Machine-learning estimates, not calculations

Task: estimate the ML-estimated HSE06 result for an interstitial vanadium atom complexed with a substitutional Pt impurity in Si.
Answer: binding energy of the complex (positive if bound) for Fermi level at the valence band maximum 0.41 eV

Task: estimate the surrogate HSE06 result for S at an O site next to a Li_i interstitial in monoclinic ZrO2 (remark: shallow levels aren't counted).
Answer: ε(+3/+1) measured down from the conduction band edge 3.4 eV

Q: What does estimated HSE06 give for a nearest-neighbor pair of substitutional Mg on the Hf sublattice and K replacing a Hf atom in HfZrO4 (Pc) (an ordered alloy)?
A: The stabilization energy of the pair in K_Hf(+1) + Mg_Hf(-1) → K_Hf–Mg_Hf(0) is 1.68 eV.

Q: What does surrogate HSE06 give for Ta at a site normally held by Zn paired with K on the Zn sublattice at nearest-neighbour distance in wurtzite ZnO (P63mc) (remark: shallow levels aren't counted)?
A: The CBM-referenced depth of ε(+2/+1) is 0.34 eV.